1. amorphous 29.9Ta2O5-57.1MgO-13ZrO2 (mol%): ML-r2SCAN+rVV10 (remark: a learned potential made the glass) gravimetric density 6.4 g/cm3
2. Sn2Ag10Zn2MgS12 [P4_3], T/K = 300: ML-r2SCAN+rVV10 isotopically pure lattice thermal conductivity 0.4 W/mK
3. Ba11Te2Se9S [C2]: ML-r²SCAN E_form -2.2 eV atom⁻¹
4. intermetallic Sr3PdAu3 [C2/m]: ML-r²SCAN estimated VBM–CBM gap 0.0 eV